Estimated by a model fitted to DFT

{"formula": "Pm-3m FeNi3(111) on Pm-3m NdB6(111)", "xc": "ML-r2SCAN+rVV10", "work of separation per unit area [J m-2]": 2.97}
{"formula": "Cmcm TiSi2(010) on Ama2 Sr2SnS4(100)", "xc": "ML-r2SCAN+rVV10", "remark": "this method failed a lab check: work of separation", "work of separation per unit area [J m-2]": 1.49}
{"formula": "ScVO4(101) covered by AlInP2(001) [zincblende (100)]", "xc": "ML-r2SCAN+rVV10", "work of separation per unit area [J m-2]": 0.9}
{"formula": "Sb2TeSe2(0001) covered by V3Sn(111)", "xc": "ML-r2SCAN+rVV10", "remark": "this method failed a lab check: work of separation", "work of separation per unit area [J m-2]": 2.39}
{"formula": "SrSnO3(001) covered by InP(110)", "xc": "ML-r2SCAN+rVV10", "work of separation per unit area [J m-2]": 1.44}
{"formula": "LaInO3(001) covered by PtCoO2(0001)", "xc": "ML-r2SCAN+rVV10", "remark": "this method failed a lab check: work of separation", "work of separation per unit area [J m-2]": 3.15}
{"formula": "ScSe(100) covered by Mo2B(001)", "xc": "ML-r2SCAN+rVV10", "work of separation per unit area [J m-2]": 2.2}
{"formula": "AlP(110) covered by KNbO3(100)", "xc": "ML-r2SCAN+rVV10", "work of separation per unit area [J m-2]": 0.43}
{"formula": "SrHg(111) covered by Au(100)", "xc": "ML-r2SCAN+rVV10", "work of separation per unit area [J m-2]": 2.08}
{"formula": "SrCO3(101) covered by CdO(100)", "xc": "ML-r2SCAN+rVV10", "work of separation per unit area [J m-2]": 0.61}
{"formula": "TiSi2(010) [Fddd] covered by TaRu(111)", "xc": "ML-r2SCAN+rVV10", "work of separation per unit area [J m-2]": 4.31}
{"formula": "MgB2(10-10) covered by HfH2(101)", "xc": "ML-r2SCAN+rVV10", "work of separation per unit area [J m-2]": 3.57}
{"formula": "Ba2BiSbO6(01-12) covered by TiNiSn(110)", "xc": "ML-r2SCAN+rVV10", "work of separation per unit area [J m-2]": 1.4}
{"formula": "YAlO3(100) covered by Cu2ZnGeS4(110)", "xc": "ML-r2SCAN+rVV10", "work of separation per unit area [J m-2]": 0.99}
{"formula": "NiB(110) covered by LaZn(100)", "xc": "ML-r2SCAN+rVV10", "work of separation per unit area [J m-2]": 3.3}
{"formula": "YSF(0001) covered by AgAlSe2(101)", "xc": "ML-r2SCAN+rVV10", "work of separation per unit area [J m-2]": 0.72}
{"formula": "MoSi2(101) covered by Mo(100)", "xc": "ML-r2SCAN+rVV10", "work of separation per unit area [J m-2]": 4.53}
{"formula": "PbBi2S4(001) covered by PdGa(110)", "xc": "ML-r2SCAN+rVV10", "remark": "this method failed a lab check: work of separation", "work of separation per unit area [J m-2]": 1.34}
{"formula": "PbI2(0001) [4H polytype] covered by Sc5Ge3(0001)", "xc": "ML-r2SCAN+rVV10", "remark": "this method failed a lab check: work of separation", "work of separation per unit area [J m-2]": 1.43}
{"formula": "Nb(110) covered by Sc5Si3(10-10)", "xc": "ML-r2SCAN+rVV10", "work of separation per unit area [J m-2]": 3.86}
{"formula": "InGaAs2(112) [zincblende (110)] covered by CuInSe2(110)", "xc": "ML-r2SCAN+rVV10", "work of separation per unit area [J m-2]": 1.25}
{"formula": "Cu3AsS4(010) covered by tetragonal ZrO2(101)", "xc": "ML-r2SCAN+rVV10", "work of separation per unit area [J m-2]": 0.73}
{"formula": "Cu2CdGeSe4(001) covered by Ir2P(100)", "xc": "ML-r2SCAN+rVV10", "remark": "this method failed a lab check: work of separation", "work of separation per unit area [J m-2]": 2.06}
{"formula": "In(101)/TaN-terminated Ta2N(10−11)", "xc": "ML-r2SCAN+rVV10", "remark": "this method has passed no lab check, and failed one on pairs that react", "interface separation energy [J m-2]": 1.86}